ScTaC2 in P6_3/mmc by ML-r²SCAN => interband ε2 (1.25 eV) 23.4
ZnZr(SO4)3 in R3c by ML-r²SCAN shifted to the HSE06 gap => predicted onset above band gap 0.058 eV
Na2Zr4O9 in P-1 by ML-r²SCAN shifted to the HSE06 gap => birefringence at long wavelengths 0.050
Ti3WIr4 in Imm2 by ML-r²SCAN => daylight through a 10 nm film 13.4 %
LaAuBi2 in P4/nmm by ML-r²SCAN+rVV10 => interband ε2 (1 eV) 24.5
KTlSnS3 in Cmcm by ML-r²SCAN+rVV10 shifted to the HSE06 gap => birefringence at 589 nm 0.248
SrInSe2S in P-1 by ML-r²SCAN => net moment 0.000 μB per atom
In2SnBi2 in C2/m, (101) surface plane by ML-r²SCAN+rVV10 => tensile surface stress averaged over directions 0.52 N/m
Ba7B4Se13 in C2/c by ML-HSEsol => net moment 0.000 μB per atom
Fr2NaTlF6 in Fm-3m by ML-HSE => predicted least direct gap with spin-orbit coupling 5.35 eV
Ba2Ag3Ge in Pmm2 by ML-r²SCAN => absorption of a small sphere in water (400 to 700 nm) 28.6 μm²/μm³
B6Ge5 in R-3c by ML-r²SCAN => elastic constant (C44) 111.7 GPa
Sr3Al2As4 in C2/c, (10-1) surface by ML-r²SCAN+rVV10 => tensile surface stress averaged over directions 0.47 N/m
K3UTe4 in P2/c by ML-r²SCAN+rVV10 => vibrational free energy (600 K) -248 meV/atom
Sn(110) [I4_1/amd] on a Pt2Si3(10-10) [P6_3/mmc] substrate by ML-r²SCAN+rVV10 => shortest distance across 2.62 Å
Ba2Al7Ge in P-4m2 by ML-r²SCAN => mean interband ε2 from 800 to 2500 nm 26.8
Ta4Al3Fe3C3 in Pmm2 by ML-r²SCAN => interband ε2 (1 eV) 32.0
junction between Al0.5Ga0.5As0.625Sb0.375 and InP (substrate: GaAs(001)) by ML-HSE06 + spin-orbit coupling => predicted first layer's gap 1.32 eV
Pt2TiAl in Cm by ML-r²SCAN => interband ε2 (1.5 eV) 25.9
Er2O2Se(01-11) [P-3m1]/SrGeO3(10-1) [C2/c] stack by ML-r²SCAN+rVV10 with HSE06 band edges (remark: 4f levels left out) => conduction offset (film less substrate) 1.08 eV
Sr2AgSn2H4N3O2 in P-1 by ML-r²SCAN+rVV10 => highest phonon frequency 3705 cm-1
Au7GaAl2 in I4/mmm by ML-r²SCAN => interband ε2 (1.5 eV) 19.7
SrTe(100) [Fm-3m] on a CaF2(110) [Fm-3m] substrate by ML-r²SCAN+rVV10 => interface dipole 1.54 eV
Sr2Zn2As3 in C2/m by ML-r²SCAN => Poisson ratio 0.228